Values estimated by a neural network for real and hypothetical materials:

When Zr3InGe3SbTe12 (space group C2/m) is calculated with ML-r2SCAN+rVV10, the incompressibility is 25.3 GPa.
When a neutral Mg monovacancy in orthorhombic SrMg2Au (space group Cmcm) (Mg-rich) is calculated with ML-r2SCAN, the defect formation energy is 1.19 eV.
We ran ML-r2SCAN+rVV10 on amorphous Hf0.56Si0.35Al0.09O1.42N0.36 (remark: a learned potential made the glass) and found that its dens. is 6.74 g cm⁻³.
When MgMo2O2Br6 (space group P1) is calculated with ML-HSE06, the estimated band-gap energy is 1.26 eV.
When Li2Na2P4O12·2H2O (space group P-1) is calculated with ML-r2SCAN, the effective mass of electrons is 0.56 m₀.
We ran ML-r2SCAN+rVV10 on NaMg2AlS4 (space group I-4) and found that its effective mass of electrons is 0.31 m₀.
When orthorhombic CsRb3LiBO4 (space group Cmcm) is calculated with ML-r2SCAN+rVV10, the estimated band-gap energy is 3.14 eV.
When Fm-3m Co(111) on F-43m GaP(110) is calculated with ML-r2SCAN+rVV10 with HSE06 band edges (remark: this method failed a lab check), the electron barrier height is 1.00 eV.
We ran ML-r2SCAN on K2CeCdO4 (space group P2/m) and found that its rigidity modulus is 37.6 GPa.
We ran an ML model of a dielectric-dependent hybrid + SOC on the LaSc0.75Al0.25O3/CaSn0.75Hf0.25O3 heterojunction, strained to La0.5Y0.5Al0.25Lu0.75O3 (001) (remark: this method failed a lab check) and found that its CBO (CaHf0.25Sn0.75O3 − LaAl0.25Sc0.75O3) is -1.54 eV.
When Ba5Ru2Hf (space group Pbam) is calculated with ML-HSE06, the estimated band-gap energy is 0.00 eV.
When monoclinic MnB12H12 (space group C2/m) is calculated with ML-r2SCAN+rVV10, the effective mass of electrons is 6.0 m₀.
When monolayer Sb2Te3 on VSe2 is calculated with ML-r2SCAN+rVV10, the unrelaxed W_sep is 0.29 J/m^2.
When tetragonal MgNiInO4 (space group P4_122) (at 300 K) is calculated with ML-r2SCAN+U, the phonon thermal conductivity of the isotopically pure crystal is 13.6 W/(m·K).
We ran ML-r2SCAN and r2SCAN+rVV10 on AgInSe2 (space group P-1) and found that its optical permittivity ε_opt is 8.2.
When Te on Cl's site in Ca3AsCl3 (space group Pm-3m) (in the growth that favours it most) is calculated with ML-r2SCAN+rVV10 with HSE06 band edges (remark: further charges may be stable), the E_form (E_F at midgap) is 0.76 eV.
When orthorhombic Zr2Rh3Sb3 (space group Immm) is calculated with ML-r2SCAN, quasi-harmonic to first order, the average linear CTE at room temperature (r2SCAN) is 9.3 ppm/K.
When amorphous SiO2–K2O–P2O5–Li2O (56.1 mol% SiO2, 22.3 mol% K2O, 16.5 mol% P2O5, 5 mol% Li2O) is calculated with ML-r2SCAN+rVV10 (remark: a learned potential made the glass), the dens. is 2.35 g cm⁻³.
When amorphous Zn51Mg27Ge15S7 oxide is calculated with ML-r2SCAN (remark: a learned potential made the glass), the DC dielectric constant is 10.7.
We ran ML-r2SCAN with HSE06's shift on amorphous Hf46Al36Zr13La5 oxynitride with 50% N (remark: a learned potential made the glass; this method failed a lab check) and found that its estimated Tauc band gap is 3.45 eV.
When orthorhombic Mo3GaTe2 (010) (space group Cmmm) is calculated with ML-RPBE, the HCOO adsorption energy (RPBE) is 0.04 eV.
We ran an ML model of a dielectric-dependent hybrid + SOC on LaAl0.25Sc0.75O3/YLuO3 on Sr0.5Pb0.5HfO3(001) (remark: this method failed a lab check) and found that its CBO (YLuO3 − LaAl0.25Sc0.75O3) is 0.38 eV.
We ran ML-DD-RSH-CAM on Ni on Ca's site in SrCa2Al2O8 (space group P-1) (remark: further charges may be stable) and found that its (1+/0) thermodynamic transition level above the valence band edge is 2.35 eV.
We ran an ML model of a dielectric-dependent hybrid + SOC on the SrHfO3/Ca0.5Ba0.5TiO3 heterojunction, strained to Ba0.5Ca0.5HfO3 (001) (remark: this method failed a lab check) and found that its CBO (Ba0.5Ca0.5TiO3 − SrHfO3) is -2.38 eV.
We ran ML-r2SCAN on a dilute Sb solute in Ca (space group Im-3m) and found that its enthalpy of solution from the pure element is -2.17 eV.
When a NbIr/GaAs (110) Schottky junction is calculated with ML-r2SCAN with HSE06 band edges (remark: this method failed a lab check), the electron barrier height is 0.51 eV.
When trigonal TlCuCdSiS4 (10-10) (space group P3_1) is calculated with ML-r2SCAN, the γ_surf is 0.27 J/m^2.
We ran ML-r2SCAN+rVV10 on tetragonal SnO2 (100) on orthorhombic Zn2SnO4 (100) [spinel (110)] (remark: this method failed a lab check) and found that its ideal work of separation is 1.54 J/m^2.
We ran ML-r2SCAN on orthorhombic SbCa2Al2Ge2 (space group Immm) and found that its room-temperature resistivity is 42.9 μΩ cm.
We ran ML-r2SCAN on a ZrOs/AlAs (001) Schottky junction and found that its γ_int is 0.93 J/m^2.
When rhombohedral Eu2O3 (space group R-3c) is calculated with ML-HSE06 with spin-orbit coupling where it matters, over all directions, the effective mass of electrons is 9.4 m₀.
When cubic Fe3Al4Sb3 (211) (space group Im-3m) is calculated with ML-r2SCAN, the E_vac − E_F is 4.36 eV.